Surrogate-model predictions

formula	functional	remark	interfacial work of separation [J/m2]
V(100)/ZrOS(100)	estimated r2SCAN+rVV10	this method failed a lab check: work of separation	2.92
SrNbO₃(100)/CuGaS₂(101)	estimated r2SCAN+rVV10	this method failed a lab check: work of separation	1.66
PdSi(011)/ZnWO₄(110)	estimated r2SCAN+rVV10	this method failed a lab check: work of separation	1.99
Ni₂B(101)/TiO₂(110) [P4₂/mnm]	estimated r2SCAN+rVV10	this method failed a lab check: work of separation	1.4